Rough figures, taken from calculations and perturbed at random.

Density functional theory with approximate DFT (r2SCAN) puts the relative energy ΔE (Si site, Si atomic layer 6, main interface site = 0) for Ga_Ge or Ga_Si at the Ge/Si(001) interface (2D concentration of 1.69×10¹⁴ atoms per cm²) at 0.50 eV.
Using approximate r2SCAN+rVV10 with HSE06 band edges, we find that the Schottky barrier height for electrons for single-layer ZrSe2/Ir(100) (remark: the sheet didn't stay whole; this method failed a lab check: a barrier's change between two contacts, against spectra) is 1.3 eV.
[approximate DFT (r2SCAN)] The upper-bound estimate of the three-dimensional migration energy barrier for migration of the Y_Al–V_Al pair in θ-Al2O3 (charge state -3) is about 3.8 eV.
The approximate hybrid DFT (HSE06) number for the (+2/+1) level's depth below the conduction band minimum of Al vacancy in rhombohedral LaAlO3 (R-3c) (remark: the host may rearrange around v_Al(+2); the host may rearrange around v_Al(+1); a lower state of v_Al(+2) may be missing) is 4.6 eV.
Question: For PtS2/Mo0.25W0.75Se2 bilayer (remark: this method failed a lab check: barrier for holes), what is the valence-band edge of the bottom layer above that of the top layer in approximate r2SCAN+rVV10 with HSE06 band edges? Answer: about 1.82 eV.
Using approximate hybrid DFT (HSE06), we find that the (+1/0) level's depth below the conduction band minimum for gallium-site zinc in monoclinic Ga2O3 is about 3.40 eV.
Result for Au dissolved in Ru at 900 K, approximate DFT (r2SCAN) level, ΔG_seg at grain boundaries: about -0.67 eV.
Applied to Zn migration by the vacancy mechanism in Ru (P63/mmc, hcp, on Ru's site, paired with a vacancy of Ru), approximate DFT (r2SCAN) gives the E_f^vac as about 2.80 eV.
Approximate hybrid DFT (HSE06) migration barrier at least along [1 2 0] for Sb migration by the vacancy mechanism in SiC (P63mc, 4H, on Si's site, paired with a vacancy of Si, charge -2, unpaired electrons: 1): about 2.72 eV.
In approximate hybrid DFT (HSE06), the energy of the highest-lying transition state in which the impurity atom moves associated with migration of the P_Si–V_Si pair in 4H-SiC (charge state -2, unpaired electrons: 1) is 3.13 eV.
